Estimated by a model fitted to DFT

Q: What does estimated r2SCAN+rVV10 give for the cubic NiAl(110)/orthorhombic RbO(001) interface (remark: this method failed a lab check: work of separation)?
A: The work of separation is 0.46 J/m².

Q: What does estimated r2SCAN+rVV10 give for Pd(001) on a TaN-terminated Ta2N(−12−11) substrate (remark: this method has passed no lab check, and failed one on pairs that react)?
A: The work of separation is 4.61 J/m².

Q: What does estimated r2SCAN+rVV10 give for the cubic Co2FeAl(100)/orthorhombic NiSb2(010) interface?
A: The work of separation is 2.82 J/m².

Q: What does estimated r2SCAN+rVV10 give for the tetragonal Nb3Si2(110)/TaN(10-10) [P-6m2] interface?
A: The work of separation is 3.01 J/m².

Q: What does estimated r2SCAN+rVV10 give for the cubic Na(110)/orthorhombic CaTi2O4(001) interface?
A: The work of separation is 0.64 J/m².

Q: What does estimated r2SCAN+rVV10 give for Sr(111) on a Mo-terminated SrMoO3(001) substrate (remark: this method has passed no lab check, and failed one on pairs that react)?
A: The work of separation is 1.84 J/m².

Task: estimate the estimated r2SCAN+rVV10 result for Sb(0001) on a B-terminated MgB2(0001) substrate (remark: this method has passed no lab check, and failed one on pairs that react).
Answer: work of separation 1.42 J/m²

Q: What does estimated r2SCAN+rVV10 give for the hexagonal ScB2(10-11)/cubic C(110) interface (remark: this method failed a lab check: work of separation)?
A: The work of separation is 3.94 J/m².

Task: estimate the estimated r2SCAN+rVV10 result for the hexagonal Pd2Ge(11-21)/hexagonal WSe2(0001) interface (remark: this method failed a lab check: work of separation).
Answer: work of separation 0.62 J/m²

Task: estimate the estimated r2SCAN+rVV10 result for the cubic Rh(111)/cubic NbC(100) interface.
Answer: work of separation 3.51 J/m²

Q: What does estimated r2SCAN+rVV10 give for the cubic Th(100)/tetragonal KAlF4(001) interface (remark: this method failed a lab check: work of separation)?
A: The work of separation is 0.24 J/m².

Q: What does estimated r2SCAN+rVV10 give for the hexagonal Pt2B(0001)/orthorhombic ZrSi2(010) interface?
A: The work of separation is 4.13 J/m².

Q: What does estimated r2SCAN+rVV10 give for the cubic Ra(100)/SiO2(001) [P41212] interface (remark: this method failed a lab check: work of separation)?
A: The work of separation is 2.99 J/m².

Task: estimate the estimated r2SCAN+rVV10 result for the trigonal BaMg2P2(0001)/rhombohedral RbDyO2(10-14) interface.
Answer: work of separation 0.96 J/m²

Task: estimate the estimated r2SCAN+rVV10 result for I4/mmm VNi3(001) on P-3m1 NiTe2(0001).
Answer: work of separation 2.4 J/m²

Q: What does estimated r2SCAN+rVV10 give for the trigonal Ti2O(10-10)/monoclinic MoO2(10-1) interface?
A: The work of separation is 4.9 J/m².

Q: What does estimated r2SCAN+rVV10 give for Cmcm SrSn(001) on P63/mmc Ru(10-10)?
A: The work of separation is 2.42 J/m².

Q: What does estimated r2SCAN+rVV10 give for I4/mcm Hf2Si(211) on Fm-3m ThP(100)?
A: The work of separation is 2.17 J/m².

Task: estimate the estimated r2SCAN+rVV10 result for the tetragonal RuO2(110)/cubic ScAl3(100) interface.
Answer: work of separation 4.03 J/m²

Task: estimate the estimated r2SCAN+rVV10 result for I4/mcm Ba3SiO5(112) on Fd-3m MgSc2S4(110).
Answer: work of separation 1.14 J/m²

Q: What does estimated r2SCAN+rVV10 give for the cubic ThGe(100)/cubic Co(100) interface?
A: The work of separation is 3.11 J/m².

Task: estimate the estimated r2SCAN+rVV10 result for the cubic CuS2(110)/rhombohedral CuAlO2(01-12) interface (remark: this method failed a lab check: work of separation).
Answer: work of separation 0.81 J/m²

Q: What does estimated r2SCAN+rVV10 give for Pnma PtGe(001) on Fm-3m Au(110)?
A: The work of separation is 2.17 J/m².

Task: estimate the estimated r2SCAN+rVV10 result for Cd(0001) on OsB2(210) (ruthenium diboride structure) (remark: this method has passed no lab check, and failed one on pairs that react).
Answer: work of separation 1.87 J/m²